Within ML-r2SCAN+rVV10, SiO2(001) (P41212) on a tetragonal BiOCl(001) substrate (remark: this method failed a lab check) is found to have a work per unit area to separate the interface into two free surfaces of 0.84 J/m^2.
rock salt-type ZrN(110) covered by Tl(0001) was studied in ML-r2SCAN+rVV10 (remark: this method failed a lab check), where its reversible work per unit area to separate the interface into two free surfaces equals 1.67 J/m^2.
LiAl2VN4 (P2/m) was studied in ML-r2SCAN, where its intraband plasma frequency equals 1.46 eV.
Within ML-r2SCAN, Sr12Ta3Nb14C31 (Pmma) is found to have a predicted band gap of 0.00 eV.
LaNiSn (C2/m) was studied in ML-r2SCAN, where its intraband plasma frequency equals 2.80 eV.
Within ML-HSE06, a (001)-oriented surface of Ba4BeGa2S6F4 (Cmce) (from the bulk band edges) is found to have an ionization energy of 5.87 eV.
Within ML-r2SCAN with HSE06 band edges, an interstitial H atom in Ca5Al2P6 (Pbam) (in the growth that favours it most) (remark: further charges may be stable) is found to have a defect formation energy at mid-gap of 1.11 eV.
Within ML-r2SCAN+rVV10 with HSE06 band edges, the tetragonal Ga2AsP(100) [zincblende (110)]/cubic ZnAl2O4(110) interface is found to have a band offset VBM(Ga2AsP) − VBM(ZnAl2O4) of 3.30 eV.
LaCoInO5 (P21/c) was studied in ML-r2SCAN+U, where its predicted band gap equals 1.30 eV.
R3m MoS2(0001) on C2/m MgMoO4(110) was studied in ML-r2SCAN+rVV10 (remark: this method failed a lab check), where its work per unit area to separate the interface into two free surfaces equals 0.29 J/m^2.
Within ML-r2SCAN, a neutral missing Ti atom in distrontium titanate (Sr2TiO4) (I4/mmm) (Ti-rich) is found to have a defect formation energy of 14.73 eV.
Li9Pt2Ir8Te20 (P-3m1) was studied in ML-r2SCAN+rVV10, where its E_form equals -0.55 eV atom⁻¹.
Within ML-r2SCAN, Ca3TiMo5 (Pnma) is found to have an E_form of 0.17 eV atom⁻¹.
Within ML-r2SCAN, HfPd5Cu2 (I4/mmm) is found to have an intraband plasma frequency of 3.58 eV.
KRb3Mo6S26 (Fdd2) was studied in ML-HSE06, on the structure from r2SCAN+rVV10, where its HSE06 electronic dielectric constant equals 5.03.
Within ML-r2SCAN+rVV10, orthorhombic K2PtS2(011) on a tetragonal Bi2O2Se(103) substrate, fit 2 (remark: this method failed a lab check) is found to have a work per unit area to separate the interface into two free surfaces of 0.56 J/m^2.
Pt12Ga3Sb (P4/mmm) was studied in ML-r2SCAN, where its intraband plasma frequency equals 2.29 eV.
Within ML-RPBE, the (010) surface of Ni2Au (Cmcm) is found to have an OH adsorption energy using the revised PBE functional of Hammer, Hansen and Nørskov of 1.24 eV.
Within ML-r2SCAN+rVV10, the (10-14) surface of As3Te4 (R-3m) is found to have a specific surface energy of 0.26 J/m^2.
Within ML-r2SCAN+rVV10 with HSE06 band edges, Imma SiB3(100) on P63/mmc WSe2(0001) is found to have a band offset VBM(SiB3) − VBM(WSe2) of -0.62 eV.
Ti5MoNi4 (P4/mmm) was studied in ML-r2SCAN, where its intraband plasma frequency equals 3.85 eV.
amorphous 87Ga2O3-13Nb2O5 (mol%) was studied in ML-r2SCAN (remark: a learned potential made the glass), where its low-frequency dielectric constant equals 12.4.
amorphous Si0.45B0.4Al0.15O0.69N0.69 was studied in ML-r2SCAN+rVV10 (remark: a learned potential made the glass), where its elastic modulus (E) equals 126 GPa.
Within ML-HSE06 with spin–orbit coupling, the AlAs0.875P0.125/Al0.5625Ga0.4375As0.8125Sb0.1875 interface grown on GaAs(001) (remark: this method failed a lab check) is found to have a band offset VBM(AlAs0.875P0.125) − VBM(Al0.5625Ga0.4375As0.8125Sb0.1875) of -0.68 eV.